| crystal | symmetry | case | functional | energy to exchange two nearby atoms [eV] |
|---|---|---|---|---|
| Sr₅V₄O₁₅ | P3̄c1, no. 165 | vanadium–strontium anti-site defect pair, charge: 0 | ML-r²SCAN | 4.2 |